Machine-learning estimates, not calculations

According to ML-estimated r2SCAN+rVV10, a Sr(001)/ZrN(001) (rock salt structure) stack (remark: this method has passed no lab check, and failed one on pairs that react) has a work of separation of 0.93 J/m².

According to ML-estimated r2SCAN+rVV10, a film of ScGe2(010) (Cmcm) on Si3Ge(112) (P-4m2) [diamond structure (110)] (remark: this method failed a lab check: work of separation) has a work of separation of 2.29 J/m².

At the ML-estimated r2SCAN+rVV10 level, Pnnm PtGe2(110) on P63/mmc Mg(10-10) shows a work of separation of 1.56 J/m².

According to ML-estimated r2SCAN+rVV10, Pm-3m CoGa(111) on P-62m CaAgAs(0001) (remark: this method failed a lab check: work of separation) has a work of separation of 1.88 J/m².

At the ML-estimated r2SCAN+rVV10 level, a film of CoAl(111) (Pm-3m) on Nb2Se(001) (C2/m) shows a work of separation of 2.5 J/m².

At the ML-estimated r2SCAN+rVV10 level, Fm-3m Ir(111) on P4/nmm LaSF(001) (remark: this method failed a lab check: work of separation) shows a work of separation of 1.82 J/m².

At the ML-estimated r2SCAN+rVV10 level, a film of Zr5Te4(110) (I4/m) on SrH2(100) (Pnma) (remark: this method failed a lab check: work of separation) shows a work of separation of 1.08 J/m².

At the ML-estimated r2SCAN+rVV10 level, a film of LuPd(100) (Pm-3m) on Ni(110) (Fm-3m) shows a work of separation of 4.3 J/m².

At the ML-estimated r2SCAN+rVV10 level, Fm-3m ZrB12(110) on Fm-3m CaF2(110) (remark: this method failed a lab check: work of separation) shows a work of separation of 1.22 J/m².

According to ML-estimated r2SCAN+rVV10, a film of PbTiO3(210) (P4mm) on ZnTe(110) (F-43m) has a work of separation of 0.7 J/m².

According to ML-estimated r2SCAN+rVV10, a film of YB6(111) (Pm-3m) on PrB6(111) (Pm-3m) has a work of separation of 2.22 J/m².

According to ML-estimated r2SCAN+rVV10, P-3m1 Ti2O(01-11) on P21/c SrBiO3(011) (remark: this method failed a lab check: work of separation) has a work of separation of 4.09 J/m².